Estimated by a model fitted to DFT

Formula	Functional	Remark	Result
rhombohedral LaCuO₂(112̄0) with a TaN(101̄0) (P6̄m2) overlayer	ML-r2SCAN+rVV10	this method failed a lab check: work of separation	ideal work of separation (W_sep) 1.06 J/m²
Rh(001) on Li2O(110) (antifluorite structure)	ML-r2SCAN+rVV10	this method failed a lab check: a work of adhesion's change between two substrates	separation work 1.61 J/m²